Machine-learning estimates, not calculations

crystal  theory  remark  interfacial work of separation [J/m^2]
NaYS₂ (0001) (R3̄m) on top of KAuO₂ (001) (Pmmm)  surrogate r2SCAN+rVV10  -  0.9
Fd-3m LiGa(110) on P63/mmc WSe2(0001)  surrogate r2SCAN+rVV10  this method failed a lab check: work of separation  0.4
Fm-3m NdTe(100) on P4/mbm KAlF4(001)  surrogate r2SCAN+rVV10  this method failed a lab check: work of separation  0.2
Ta₂B (101) (I4/mcm) on top of CaTi₂O₄ (010) (Cmcm)  surrogate r2SCAN+rVV10  -  3.1
NbO (100) (Pm3̄m) on top of CsAgO (110) (I4/m)  surrogate r2SCAN+rVV10  this method failed a lab check: work of separation  2.4
ScRh₃ (111) (Pm3̄m) on top of ZrMo₂ (111) (Fd3̄m)  surrogate r2SCAN+rVV10  -  5.1
AgCoO₂ (0001) (P6₃/mmc) on top of SrCl₂ (110) (Fm3̄m)  surrogate r2SCAN+rVV10  -  0.7
PtSe₂ (0001) (P3̄m1) on top of NiSi₂ (111) (Fm3̄m)  surrogate r2SCAN+rVV10  -  1
SrCaGe (001) (Pnma) on top of FeP₂ (001) (Pnnm)  surrogate r2SCAN+rVV10  -  1.9
HoMg (100) (Pm3̄m) on top of NdOBr (001) (P4/nmm)  surrogate r2SCAN+rVV10  this method failed a lab check: work of separation  0.6
C2 Ni5Ge3(110) on P-3m1 Rb2PtC2(10-10)  surrogate r2SCAN+rVV10  this method failed a lab check: work of separation  0.7
Ru (0001) in contact with Si-terminated A15-type Mo₃Si (110)  surrogate r2SCAN+rVV10  this method has passed no lab check, and failed one on pairs that react  4.6
Pm-3m Sc3InN(111) on P4/mmm NbIr(101)  surrogate r2SCAN+rVV10  -  3.6
Nb (110) (Im3̄m) on top of TaO₂ (110) (P4₂/mnm)  surrogate r2SCAN+rVV10  -  2.8
BaMg₂P₂ (0001) (P3̄m1) on top of TiS₂ (0001) (P3̄m1)  surrogate r2SCAN+rVV10  -  0.7
CaI₂ (0001) (P3̄m1) on top of CaF₂ (111) (Fm3̄m)  surrogate r2SCAN+rVV10  -  0.2
NbGa₃ (001) (I4/mmm) on top of NbP (001) (I4₁md)  surrogate r2SCAN+rVV10  -  3.9
P6/mmm YB2(10-11) on Fd-3m NdPt2(110)  surrogate r2SCAN+rVV10  -  3
La (110) (Fm3̄m) on top of TiC (100) (Fm3̄m)  surrogate r2SCAN+rVV10  -  2.2
MoTe₂ (001) (P2₁/m) on top of CoB (001) (Pnma)  surrogate r2SCAN+rVV10  -  1.1
Ta₂C (0001) (P3̄m1) on top of MoSi₂ (101) (I4/mmm)  surrogate r2SCAN+rVV10  -  4.7
LaPb₃ (110) (Pm3̄m) on top of PrMg (111) (Pm3̄m)  surrogate r2SCAN+rVV10  -  1.9
Im-3m Mo(111) on R-3c Cr2O3(0001)  surrogate r2SCAN+rVV10  this method failed a lab check: work of separation  3
SrTl (111) (Pm3̄m) on top of MgGeN₂ (010) (Pna2₁)  surrogate r2SCAN+rVV10  this method failed a lab check: work of separation  1.4